Neural-network predictions for real and hypothetical materials (not calculations).

With ML-r2SCAN, we obtain for glassy Se-Te-Ge-As (32 at.% Te, 21 at.% Ge and 7 at.% As, balance Se) (remark: a learned potential made the glass) a static dielectric constant of 13.7.